Crystal & Theory & Remark & n-SBH [eV] \\
\hline
InAlP2 (001) covered by Au3In & ML-r2SCAN with HSE06 band edges & this method failed a lab check & 1.34 \\
Ga2AsP (110) covered by TiCu2Al & ML-r2SCAN with HSE06 band edges & this method failed a lab check & 0.88 \\
GaSb (110) covered by AuCu3 & ML-r2SCAN with HSE06 band edges & this method failed a lab check & 0.37 \\
β-Ga2O3 (100) covered by Cu & ML-r2SCAN with HSE06 band edges & this method failed a lab check & 0.59 \\
Ta5Si3 on CdTe(001) & ML-r2SCAN with HSE06 band edges & this method failed a lab check & 0.44 \\
Cd2SeTe (110) covered by RuB2 & ML-r2SCAN with HSE06 band edges & this method failed a lab check & -0.26 \\
YPb3 on SiGe(110) & ML-r2SCAN with HSE06 band edges & this method failed a lab check & 0.69 \\
CdS (10-10) covered by Pd2Ge & ML-r2SCAN with HSE06 band edges & this method failed a lab check & 0.42 \\
6H-SiC (000-1) covered by RhPb & ML-r2SCAN with HSE06 band edges & this method failed a lab check & 1.13 \\
4H-SiC (000-1) covered by YB12 & ML-r2SCAN with HSE06 band edges & this method failed a lab check & 1.99 \\
β-Ga2O3 (-201) covered by Ni5Ga3 & ML-r2SCAN with HSE06 band edges & this method failed a lab check & 0.63 \\
CdZnTe2 (001) covered by GdB6 & ML-r2SCAN with HSE06 band edges & this method failed a lab check; 4f levels left out & 0.47 \\